Properties predicted by machine learning for possibly hypothetical materials

With ML-DFT-r2SCAN, we obtain for the (100) N₄RbReSr₂ surface (P2₁/m, monoclinic) (from the bulk band edges) an IP of 2.80 eV.
With ML-HSE06 on a learned potential's paths, we obtain for diffusion of interstitial As in AgAsSe₃ (Pna2₁, orthorhombic) (ion charge: 2, path: the easiest) a migration energy of 0.47 eV.